Properties predicted by machine learning for known or invented materials (not first-principles results)

ThNI (P4/nmm), Ta on Th's site by ML-r2SCAN+rVV10 with HSE06 band edges (remark: further charges may be stable) -> (+/0) CTL above the VBM 2.13 eV
KGe3As3 (Pnma), As vacancy by ML-r2SCAN+rVV10 with HSE06 band edges (remark: further charges may be stable) -> (+/0) CTL above the VBM 0.37 eV